Approximate values from a learned model (not calculations):

We ran ML-r2SCAN+rVV10 on amorphous Al61Si39 oxynitride with 47% N (remark: a learned potential made the glass) and found that its elastic modulus is 185 GPa.

We ran ML-r²SCAN on amorphous B36Co54Fe10 (remark: a learned potential made the glass; the modulus is about 15% above a fully relaxed glass's) and found that its elastic modulus is 216 GPa.

We ran ML-r2SCAN+rVV10 on amorphous Al0.79Hf0.21OxNy (N/(N+O) = 0.48) (remark: a learned potential made the glass) and found that its elastic modulus is 183 GPa.

We ran ML-r2SCAN+rVV10 on amorphous Mg0.94Zr0.06OxNy (N/(N+O) = 0.58) (remark: a learned potential made the glass) and found that its elastic modulus is 115 GPa.

When amorphous Cu63Zr30Ge7 oxide is calculated with ML-r2SCAN+rVV10 (remark: a learned potential made the glass), the elastic modulus is 96 GPa.

When amorphous Mo69Si6Ta25 is calculated with ML-r²SCAN (remark: a learned potential made the glass; the modulus is about 15% above a fully relaxed glass's), the elastic modulus is 170 GPa.

When amorphous Zn0.73Mg0.27O is calculated with ML-r2SCAN+rVV10 (remark: a learned potential made the glass), the elastic modulus is 94 GPa.

We ran ML-r2SCAN+rVV10 on amorphous Ga0.53B0.47O1.5 (remark: a learned potential made the glass) and found that its elastic modulus is 75 GPa.